All results below come from a machine-learned surrogate that estimates what the named method would give; none is a calculation or measurement. Some random noise has been added.

[ML-predicted r²SCAN] The segregation energy (best interface site versus semiconductor bulk, negative values favour pile-up) for substitutional P at the junction of PdCu$_3$ and Si(111) (remark: an idealized interface) is about -0.86 eV.
For the Cu_i defect at the interface of Ge(001) with an overlayer of Au (fcc) (remark: an idealized interface), the ML-predicted r²SCAN segregation energy (dopant energy at the best interface site minus that inside the semiconductor) is -1.9 eV.
The predicted segregation energy (negative when the best interface site is more stable than a site inside the semiconductor) for O at an interstitial site at the Si(111) face beneath a layer of Hf$_5$Si$_3$ (remark: an idealized interface), using ML-predicted r²SCAN, is about -0.7 eV.
Within ML-predicted r²SCAN, the dopant segregation energy (best interface site relative to the semiconductor interior, negative if the interface is preferred) for the S interstitial sitting between the amorphous AlLaO$_3$ film and the Ge(001) surface (remark: an idealized interface; a learned potential made the glass) comes to -0.9 eV.
The ML-predicted r²SCAN result for the interfacial segregation energy (energy at the preferred interface site, taking the semiconductor interior as zero) of an interface between YIr (relaxed from COD 1523282) and Si(001) containing a single N interstitial (remark: an idealized interface) is about -2.4 eV.
The ML-predicted r²SCAN data give the best-site segregation energy (interface minus semiconductor interior) for an interface between amorphous Al$_{0.6}$Ti$_{0.4}$O$_{1.7}$ and Si(001) containing the Zn interstitial (remark: an idealized interface; a learned potential made the glass) as -1.09 eV.
What does ML-predicted r²SCAN give for the energy of segregation (dopant at the optimal interface site minus dopant in the semiconductor) of the Mo/Si(111) heterointerface hosting a single Cl interstitial (remark: an idealized interface)? -1.48 eV.
The value we adopt for the ML-predicted r²SCAN segregation energy (minimum dopant energy over interface sites minus its energy within the semiconductor) of interstitial Co sitting between the Er film and the Si(001) surface (remark: an idealized interface) is about -2.7 eV.
What does ML-predicted r²SCAN give for the dopant segregation energy (best interface site relative to the semiconductor interior, negative if the interface is preferred) of a substitutional P atom at the boundary between Si(111) and a film of Bi (remark: an idealized interface)? -0.4 eV.
